Compound  Space group  Theory  Largest shear piezoelectric strain coefficient [pC/N]
HgZn2Se3  Fdd2  ML-r²SCAN  5.6
ZrNbSnP₃O₁₄  No. 161  ML-r2SCAN and HSE06  1.75